Machine-learning estimates, not calculations

| formula | method | remark | interface separation energy [J m⁻²] |
|---|---|---|---|
| γ′-Cu3Al(100) on top of cubic AlAs(110) | ML-predicted r2SCAN+rVV10 | this method failed a lab check: work of separation | 1.48 |
| C15 MgCu2(111) on top of hexagonal Ta3AlC2(0001) | ML-predicted r2SCAN+rVV10 | - | 4.1 |
| I4/mcm TiSb2(110) on Fd-3m Ge(110) | ML-predicted r2SCAN+rVV10 | this method failed a lab check: work of separation | 1.81 |
| orthorhombic LaRh(010) on top of hexagonal TaSi2(0001) | ML-predicted r2SCAN+rVV10 | - | 2.71 |